# Neural-network predictions for known or invented materials (not first-principles results)

Calculations on a fcc Pd (111)/perovskite PrScO3 (100) stack with ML-r2SCAN+rVV10 (remark: this method failed a lab check) yield a work of separation of 1.56 J/m². Calculations on a tetragonal BaZrN2 (001)/trigonal Ni2In3 (10-10) stack with ML-r2SCAN+rVV10 (remark: this method failed a lab check) yield a work of separation of 1.37 J/m². With ML-r2SCAN+rVV10, we obtain for R-3m LaCuO2(01-12) on P-3m1 La2O2S(0001) (remark: this method failed a lab check) a work of separation of 1.03 J/m². Calculations on a hexagonal PtSb (10-10)/hexagonal YCu5 (10-10) stack, fit 2 with ML-r2SCAN+rVV10 (remark: this method failed a lab check) yield a work of separation of 2.43 J/m². Calculations on a tetragonal Sr4P2O (101)/tetragonal Ga2Te5 (101) stack with ML-r2SCAN+rVV10 (remark: this method failed a lab check) yield a work of separation of 1.13 J/m². With ML-r2SCAN+rVV10, we obtain for an orthorhombic Sb2Se3 (100)/ZrSi2-type HfGe2 (021) stack (remark: this method failed a lab check) a work of separation of 0.57 J/m². Calculations on a trigonal BeF2 (10-10)/trigonal Sb2Te (0001) stack with ML-r2SCAN+rVV10 (remark: this method failed a lab check) yield a work of separation of 0.27 J/m². With ML-r2SCAN+rVV10, we obtain for a HfO2 (010) [Pbca]/tetragonal TaAs (001) stack, fit 3 (remark: this method failed a lab check) a work of separation of 3.34 J/m². With ML-r2SCAN+rVV10, we obtain for Pm-3m Sr3SnO(110) on P-4m2 InGaP2(001) [zincblende (100)] (remark: this method failed a lab check) a work of separation of 1.25 J/m². Calculations on an orthorhombic BaCl2 (001)/orthorhombic SrH2 (100) stack with ML-r2SCAN+rVV10 (remark: this method failed a lab check) yield a work of separation of 0.53 J/m². With ML-r2SCAN+rVV10, we obtain for P63/mmc C(0001) on Fm-3m CaF2(111), fit 2 (remark: this method failed a lab check) a work of separation of 0.26 J/m². Calculations on a hexagonal TlInS2 (0001)/rhombohedral BaNiF6 (11-20) stack with ML-r2SCAN+rVV10 (remark: this method failed a lab check) yield a work of separation of 0.51 J/m². With ML-r2SCAN+rVV10, we obtain for R-3m Ti5Al2C3(0001) on P-3m1 PtS2(0001) (remark: this method failed a lab check) a work of separation of 3.34 J/m². With ML-r2SCAN+rVV10, we obtain for an orthorhombic BaB2Se6 (001)/tetragonal BaAu2O4 (112) stack (remark: this method failed a lab check) a work of separation of 1.21 J/m². With ML-r2SCAN+rVV10, we obtain for a CsCl-type TbZn (110)/tetragonal Ba4Sb2O (001) stack, fit 2 (remark: this method failed a lab check) a work of separation of 0.83 J/m². Calculations on a cubic InAs (110)/tetragonal AlInAs2 (100) [zincblende (110)] stack with ML-r2SCAN+rVV10 (remark: this method failed a lab check) yield a work of separation of 1.64 J/m². With ML-r2SCAN+rVV10, we obtain for a hexagonal Zr (0001)/CaCu5-type ThIr5 (10-10) stack (remark: this method failed a lab check) a work of separation of 5.62 J/m². Calculations on a cubic PtSn2 (110)/cubic PbSe (100) stack with ML-r2SCAN+rVV10 (remark: this method failed a lab check) yield a work of separation of 0.55 J/m². Calculations on a cubic NdSe (100)/tetragonal HfO2 (001) stack, fit 3 with ML-r2SCAN+rVV10 (remark: this method failed a lab check) yield a work of separation of 1.03 J/m². With ML-r2SCAN+rVV10, we obtain for an orthorhombic VB (001)/4H-CdBr2 (0001) [4H polytype] stack (remark: this method failed a lab check) a work of separation of 0.56 J/m². With ML-r2SCAN+rVV10, we obtain for a β′-TaRu (111)/hexagonal Zr (10-11) stack (remark: this method failed a lab check) a work of separation of 4.85 J/m². Calculations on a TaN (10-10) [P-6m2]/hexagonal MoS2 (0001) stack with ML-r2SCAN+rVV10 (remark: this method failed a lab check) yield a work of separation of 0.42 J/m². Calculations on a SiO2 (001) [P4_12_12]/B27-TiB (101) stack, fit 4 with ML-r2SCAN+rVV10 (remark: this method failed a lab check) yield a work of separation of 3.26 J/m². With ML-r2SCAN+rVV10, we obtain for Fm-3m Cu(100) on R-3c InF3(11-20) (remark: this method failed a lab check) a work of separation of 0.98 J/m².